Machine-learning estimates for known or invented materials (not first-principles results).

We ran ML-r2SCAN+rVV10 on a TiSe₂ contact to ML SnO and found that its rigid work of separation is 0.24 J/m^2.